Values estimated by a neural network (not first-principles results).

ML-r2SCAN run on Eu2Na3B3 (P4/mmm) finished: predicted electronic band gap = 0.0 eV
ML-r2SCAN on a learned potential's paths run on Mg2Bi2O5 (P21/c), Mg vacancy diffusion, ion charge: 2, path: the easiest finished: migration barrier = 1.5 eV
ML-r2SCAN run on CaZrN2(010) surface (Pna21) finished: γ_surf = 1.5 J m-2
ML-r2SCAN+rVV10 run on Pb(NO3)2Cl2 (C2/m) finished: hole effective mass m_p* = 4 mₑ
ML-r2SCAN with HSE06 band edges run on ZrNi2Ga on H-terminated diamond(111) (remark: this method failed a lab check) finished: n-type SBH = 4.6 eV
ML-HSE06+SOC run on In0.8125Ga0.1875As/In0.8125Al0.1875As on GaSb(001) (remark: this method failed a lab check) finished: valence band step from the second layer to the first layer = 0.1 eV
ML-r2SCAN+rVV10 with HSE06 band edges run on Tl (0001)/1L-ZrS2 junction (remark: this method failed a lab check) finished: n-type SBH = 0.3 eV
ML-r2SCAN run on RbBi2Cl7 (Pnma) finished: compression modulus = 14 GPa
ML-r2SCAN run on Si3Sb4O12 (I-43d), pair of Si_Sb and Sb_Si antisite defects, charge: 0 finished: formation energy of a pair of neighbouring anti-site defects = 4.0 eV
ML-r2SCAN+rVV10 on a learned potential's paths run on Tl5ScS4 (C2/m), S hopping between interstitial positions, path: the easiest finished: migration barrier = 0.7 eV
ML-r2SCAN run on BaZn2Ge2O7 (I4/mmm) (remark: without LO-TO splitting) finished: top zone-centre optical mode = 729 cm^-1
ML-r2SCAN run on SrPbTi2O6(110) surface (I4mm) finished: γ_surf = 1.0 J m-2
ML-HSE06 run on KSrCaYTe4 (R3m) finished: predicted electronic band gap = 1.9 eV
ML-r2SCAN+rVV10 with HSE06 band edges run on Pb3O4 (100)/hexagonal MoTe2 (0001) stack finished: valence band step from the substrate to the film = -1.1 eV
ML-r2SCAN+rVV10 with HSE06 band edges run on KNa2AsS4 (I-42m), Cr_As (remark: further charges may be stable) finished: trap level E_t − E_v (0/−) = 2.2 eV
ML-r2SCAN run on largely disordered Be3Pt/HfSiO4 gate stack, with 7 interfacial O atoms per nm² (remark: a learned potential made the glass; this method failed a lab check) finished: eWF = 4.2 eV
ML-r2SCAN run on ordered Mg0.25Cd0.75Te (Amm2), pair of Te_Cd and Cd_Te antisite defects, charge: 0 finished: formation energy of a pair of neighbouring anti-site defects = 4.0 eV
ML-r2SCAN+rVV10 run on K4Na3Al6TlGa2Te12 (P1) finished: shear modulus G = 12 GPa
ML-HSE06+SOC run on ZnxMg1−xS (x = 0.0625)/InxAl1−xP (x = 0.625) (substrate: Si0.21875Ge0.78125(110)) (remark: this method failed a lab check) finished: conduction band step from the first layer to the second layer = -0.3 eV
ML-r2SCANh run on Li5Nb5MoO18 (P3) (remark: without LO-TO splitting) finished: top zone-centre optical mode = 943 cm^-1
ML-r2SCAN+rVV10 with HSE06 band edges run on Co2MnSi (111) on a Pd3P2S8 (0001) substrate (remark: this method failed a lab check) finished: n-type SBH = 0.9 eV
ML-HSE06 run on La2SiO5 (Cmc21), Si vacancy (remark: further charges may be stable) finished: trap level E_t − E_v (+/0) = 1.5 eV
ML-r2SCAN run on Ba2Ni (C2/m) finished: ΔH_f = 0.0 eV atom⁻¹
ML-r2SCAN run on amorphous Si22.1Y18.1O36.5N23.3 (remark: a learned potential made the glass) finished: predicted E_g including tail states = 3.5 eV